Estimated by a model fitted to DFT

- YZn(110) (Pm-3m) on top of BiVO4(010) (C2/c): ML-r2SCAN+rVV10 (remark: this method failed a lab check: work of separation) work of separation 2.3 J/m²
- B6O(0001) (R-3m) on top of YNiSb(100) (F-43m): ML-r2SCAN+rVV10 work of separation 2.5 J/m²
- TiRe(110) (Pm-3m) on top of Rh(110) (Fm-3m): ML-r2SCAN+rVV10 work of separation 5.4 J/m²
- ZnO(10−10) (wurtzite structure) with a Pt3Sn(111) overlayer: ML-r2SCAN+rVV10 (remark: this method failed a lab check: a work of adhesion's change between two substrates) work of separation 1.4 J/m²
- Bi2Te3(0001) (R-3m) on top of ZrSe3(001) (P2_1/m): ML-r2SCAN+rVV10 work of separation 0.3 J/m²
- Ta3Al2C(100) (P4_132) on top of Zr5Te6(11-20) (P-3m1): ML-r2SCAN+rVV10 work of separation 3.4 J/m²
- SrSn2As2(0001) (R-3m) on top of GaSb(111)A (F-43m): ML-r2SCAN+rVV10 (remark: this method failed a lab check: work of separation) work of separation 0.8 J/m²
- NbAu2(10-11) (P6/mmm) on top of HfN(100) (Fm-3m): ML-r2SCAN+rVV10 work of separation 2.6 J/m²
- TiPtGe(100) (F-43m) on top of AlGaAs2(001) (P-4m2) [zincblende (100)]: ML-r2SCAN+rVV10 work of separation 2.1 J/m²
- Lu(10-10) (P6_3/mmc) on top of LaZn5(10-10) (P6/mmm): ML-r2SCAN+rVV10 work of separation 3 J/m²
- AuZn(110) (Pm-3m) on top of Ag2BaS2(10-11) (P-3m1): ML-r2SCAN+rVV10 (remark: this method failed a lab check: work of separation) work of separation 1 J/m²
- KPrO2(0001) (R-3m) on top of ZnS(111)B (F-43m): ML-r2SCAN+rVV10 work of separation 0.8 J/m²
- Pt2Si(112) (I4/mmm) on top of PtGe2(010) (Pnnm): ML-r2SCAN+rVV10 work of separation 2.4 J/m²
- CoSn2(110) (I4/mcm) on top of PrH2(111) (Fm-3m): ML-r2SCAN+rVV10 work of separation 1.4 J/m²
- LiPb(10-11) (R-3m) on top of PtS(112) (P4_2/mmc): ML-r2SCAN+rVV10 (remark: this method failed a lab check: work of separation) work of separation 2.3 J/m²
- Ag(110) (Fm-3m) on top of SiO2(10-10) (P3_221): ML-r2SCAN+rVV10 (remark: this method failed a lab check: work of separation) work of separation 1.4 J/m²